# Values estimated by a neural network for real and hypothetical materials (not calculations)

At the ML-r²SCAN shifted to the HSE06 gap level, GeGaF7 [P21] shows a photon energy at which the direct absorption coefficient reaches 1 μm⁻¹ of 7.19 eV.
At the ML-r²SCAN+rVV10 shifted to the HSE06 gap level, Ba8AgP5 [I-4] shows a photon energy at which the direct absorption coefficient reaches 1 μm⁻¹ of 1.53 eV.
According to ML-r²SCAN+rVV10 shifted to the HSE06 gap, trigonal thallium hexafluorosilicate [P-3m1, trigonal] has a photon energy at which the direct absorption coefficient reaches 1 μm⁻¹ of 6.55 eV.
At the ML-r²SCAN+rVV10 shifted to the HSE06 gap level, Al2TeSe2 [I41md] shows a photon energy at which the direct absorption coefficient reaches 1 μm⁻¹ of 3.43 eV.
According to ML-r²SCAN+rVV10 shifted to the HSE06 gap, Na2TlCrCdTc2Cl16 [I-4] has a photon energy at which the direct absorption coefficient reaches 1 μm⁻¹ of 2.49 eV.
At the ML-r²SCAN shifted to the HSE06 gap level, rhombohedral Ga11Ta5O28 [R-3m, rhombohedral] shows a photon energy at which the direct absorption coefficient reaches 1 μm⁻¹ of 3.45 eV.
According to ML-r²SCAN shifted to the HSE06 gap, trigonal NaLi2PaSe4 [P-3m1, trigonal] has a photon energy at which the direct absorption coefficient reaches 1 μm⁻¹ of 2.48 eV.
According to ML-r²SCAN+rVV10 shifted to the HSE06 gap, trigonal BaSn2Te3 [P-3m1, trigonal] has a photon energy at which the direct absorption coefficient reaches 1 μm⁻¹ of 1.39 eV.